Calculated results with some random noise added

At the approximate HSE06 level, a S atom occupying an O lattice site paired with a Nb atom occupying a Hf lattice site (SO–NbHf) in monoclinic hafnium(IV) oxide (remark: some electrons of Nb_Hf–S_O(-2) may be the host's own; a level of Nb_Hf–S_O may be missing) shows an E_b (n-type limit, E_F = E_c, positive if bound) of 0.44 eV.

At the approximate HSE06 level, a Zn atom occupying a Ga lattice site paired with a Ge atom occupying a Ga lattice site (ZnGa–GeGa) in alpha-gallium mononitride shows an E_b (neutral defects, positive if bound) of 2.94 eV.